All results below come from a machine-learned surrogate that estimates what the named method would give; none is a calculation or measurement. Some random noise has been added.

Our ML-predicted r2SCAN+rVV10 estimate of the relaxed work of separation (cost per unit area of detaching the film, with the impurity on the more favourable face) for W(110)/MoSi₂(101) with 13.6 atoms/nm² of O between film and substrate (remark: this method has passed no lab check, and failed one on pairs that react) is 1.46 J/m2.
Turning to Cd(0001) in contact with zinc blende-type SiC(110) across an interface containing H at an areal density of 4.4 nm^-2 (remark: not checked against measurements), the ML-predicted r2SCAN meta-GGA relaxed work of separation amounts to about 0.6 J/m2.
Based on ML-predicted r2SCAN meta-GGA, the relaxed work of separation (cost per unit area of detaching the film, with the impurity on the more favourable face) for the Cu(111)/LaGaO₃(100) boundary decorated with 13.3 atoms/nm² of S (remark: not checked against measurements) is estimated at 0.25 J/m2.
Applied to Ag(001) bonded to SrMoO₃(110) with 4.5e14 atoms/cm² of S in between (remark: not checked against measurements), ML-predicted r2SCAN meta-GGA gives the relaxed interfacial work of separation as about 0.7 J/m2.
At the ML-predicted r2SCAN meta-GGA level, the relaxed interfacial work of separation for the Au(111)/AlF₃(112̄0) interface with H at a dose of 4.3e14 cm^-2 (remark: not checked against measurements) is 0.1 J/m2.
Entry for the Co(0001)/tetragonal zirconia-type ZrO₂(001) junction incorporating 7.0e14 Al atoms per square centimetre (remark: this method failed a lab check: a work of adhesion's change between two substrates): ML-predicted r2SCAN+rVV10 relaxed separation energy per unit area = 1.15 J/m2.
For the work of separation (relaxed separated slabs minus the joined interface, per unit area, with the impurity on its preferred side) for the interface between Sn(100) and Li₃PO₄(110) containing Mg at a dose of 8.7e14 cm^-2 (remark: not checked against measurements), the ML-predicted r2SCAN meta-GGA value is 0.59 J/m2.
The ML-predicted r2SCAN meta-GGA value of the relaxed separation work for the Rh(111)/VN(001) interface with 1.1e15 atoms/cm² of S (remark: not checked against measurements) is 0.5 J/m2.
ML-predicted r2SCAN meta-GGA | Co(0001) in contact with CaF₂(111) across an interface containing 1.2e15 B atoms per square centimetre (remark: not checked against measurements) | impurity-modified work of separation | about 0.5 J/m2
ML-predicted r2SCAN meta-GGA | the Rh(111)/baddeleyite-type ZrO₂(1̄11) junction incorporating 8.3e14 atoms/cm² of F (remark: not checked against measurements) | work of separation (relaxed separated slabs minus the joined interface, per unit area, with the impurity on its preferred side) | 1.3 J/m2
Our ML-predicted r2SCAN+rVV10 estimate of the relaxed separation energy per unit area for the Ta(110)-on-MoN(101̄0) interface carrying C at 7.8 atoms per nm² (remark: this method has passed no lab check, and failed one on pairs that react) is about 2.4 J/m2.
The ML-predicted r2SCAN meta-GGA data give the relaxed work of separation (cost per unit area of detaching the film, with the impurity on the more favourable face) for Rh(111) on α-silicon nitride-type Si₃N₄(0001) with F at 5.8 atoms per nm² between them (remark: not checked against measurements) as about 0.0 J/m2.
Density functional theory with ML-predicted r2SCAN meta-GGA puts the separation energy per unit area (after relaxation, impurity kept on the side that minimizes the energy) for the NiAl(110)/MoC(101̄0) interface with S impurities at 8.2e14 cm⁻² (remark: not checked against measurements) at 0.1 J/m2.
Result for CaF₂(111) coated with W(110), with 2.6e14 atoms/cm² of Cl at the boundary (remark: this method failed a lab check: a work of adhesion's change between two substrates), ML-predicted r2SCAN+rVV10 level, relaxed work of adhesion: 0.27 J/m2.
Note on Mo(110) bonded to ScB₂(101̄1) with an amount of Cl equivalent to 0.33 ML in between (remark: this method has passed no lab check, and failed one on pairs that react): work of adhesion (energy per area to part the interface into relaxed surfaces, leaving the impurity where the energy is lower) with ML-predicted r2SCAN+rVV10 is 0.7 J/m2.
The ML-predicted r2SCAN+rVV10 value of the interfacial work of separation for IrO₂(110) coated with Pt(001), with an amount of Cl equivalent to 1/4 ML at the boundary (remark: this method has passed no lab check, and failed one on pairs that react) is about 1.6 J/m2.
For Os(0001)/MoN(101̄0) with N at a coverage of 0.80 ML between film and substrate (remark: not checked against measurements), the ML-predicted r2SCAN meta-GGA relaxed work of separation (cost per unit area of detaching the film, with the impurity on the more favourable face) is 1.20 J/m2.
